Estimates from a network trained on simulations for known or invented materials:

- amorphous Sn69In17Zn14 oxide: ML-r2SCAN with HSE06's shift (remark: a learned potential made the glass; this method failed a lab check) estimated Tauc gap 2.1 eV
- amorphous In56Ge26Zn18 oxide: ML-r2SCAN+rVV10 (remark: a learned potential made the glass) Young's modulus 97 GPa